Rough figures, taken from calculations and perturbed at random

When a nearest-neighbor pair of substitutional Zr on the Hf sublattice and a F_O substitution in monoclinic HfO2 is calculated with approximate HSE06, the binding energy of the +1 complex is -0.23 eV.